Throughout this document, values are a machine-learned model's estimates of what the named functional would produce, not calculations or measurements. Some random noise has been added.

Checked the ML-predicted HSE06 neutral binding energy (referenced to the two isolated neutral defects, positive if pairing is favoured) for the first-neighbour pair formed by substitutional Zn on the C site and a monovacancy in diamond and got about 7.2 eV.
With the ML-predicted HSE06 functional, the pairing energy (isolated neutral defects minus neutral pair, positive if bound) for a complex of one Ba atom in place of a host Ge atom and Mg on the Ge sublattice at nearest-neighbour separation in SiGe works out to 2.3 eV.
Result for the Al_i defect placed at the NiSi-on-SiGe(110) interface (remark: an idealized interface), ML-predicted r2SCAN level, best-site segregation energy: -2.3 eV.
ML-predicted r2SCAN work of separation after relaxation for RuAl(110)/Al2O3(100) (β-gallia structure) with 1.0e15 S atoms per square centimetre between film and substrate (remark: not checked against measurements): 0.0 J/m².
In this work, the work of separation (relaxed separated slabs minus the joined interface, per unit area, with the impurity on its preferred side) for the Ag(111)/rhenium diboride-type ReB2(11-20) junction incorporating 13.4 atoms of Mg per square nanometre (remark: not checked against measurements) at the ML-predicted r2SCAN level is 2.12 J/m2.
At the ML-predicted HSE06 level, the defect-defect binding energy for Mn on the Si sublattice adjacent to one Mn atom in an interstitial position in silicon (remark: all defects neutral) is 2.7 eV.
The ML-predicted r2SCAN+rVV10 data give the relaxed separation work for Pt(001) on zircon-type HfSiO4(100) with Cr at 13.6 atoms per nm² trapped beneath the film (remark: this method failed a lab check: a work of adhesion's change between two substrates) as 1.58 J/m2.
